Estimated by a model fitted to DFT

Fm-3m Ir(111) on Pnma Sr2Si(010) was studied in surrogate r²SCAN+rVV10 (remark: this method failed a lab check: work of separation), where its work of separation equals 3.37 J/m². Within surrogate r²SCAN+rVV10, Im-3m W(110) on C2/m Al2O3(100) (remark: this method failed a lab check: work of separation) is found to have a work of separation of 0.93 J/m². Within surrogate r²SCAN+rVV10, Hf3Te2(001) covered by HfIr3(100) is found to have a work of separation of 1.79 J/m². Within surrogate r²SCAN+rVV10, WSi2(001) covered by TaMoN(001) is found to have a work of separation of 3.55 J/m². Fm-3m Li2S(110) on I4/mmm Na2HgO2(110) was studied in surrogate r²SCAN+rVV10, where its work of separation equals 0.6 J/m². HoTl(110) covered by PdAs2(110) was studied in surrogate r²SCAN+rVV10, where its work of separation equals 2.29 J/m². Within surrogate r²SCAN+rVV10, DyNiSb(110) covered by Ta2Ni(110) (remark: this method failed a lab check: work of separation) is found to have a work of separation of 3.41 J/m². MnPt(001) covered by CoGa3(100) was studied in surrogate r²SCAN+rVV10, where its work of separation equals 3.45 J/m². Within surrogate r²SCAN+rVV10, Fd-3m ZnAl2S4(110) on I41/a HfGeO4(001) is found to have a work of separation of 0.61 J/m². I4/mmm TiGa3(001) on I4/mcm Co2B(211) was studied in surrogate r²SCAN+rVV10, where its work of separation equals 3.85 J/m². AgYTe2(101) covered by MnAs(10-10) was studied in surrogate r²SCAN+rVV10 (remark: this method failed a lab check: work of separation), where its work of separation equals 0.7 J/m². Pm-3m SmRh(111) on Fm-3m PbF2(111) was studied in surrogate r²SCAN+rVV10 (remark: this method failed a lab check: work of separation), where its work of separation equals 1.89 J/m². RbHoSe2(0001) covered by Nb2AlC(0001) was studied in surrogate r²SCAN+rVV10 (remark: this method failed a lab check: work of separation), where its work of separation equals 0.39 J/m². Within surrogate r²SCAN+rVV10, Ca3BN3(110) covered by AlPO4(0001) is found to have a work of separation of 2.28 J/m². Within surrogate r²SCAN+rVV10, Sr4P2O(001) covered by Cr2AlC(0001) (remark: this method failed a lab check: work of separation) is found to have a work of separation of 1.62 J/m². ZrSiS(001) covered by SrNbO3(010) was studied in surrogate r²SCAN+rVV10, where its work of separation equals 1.35 J/m².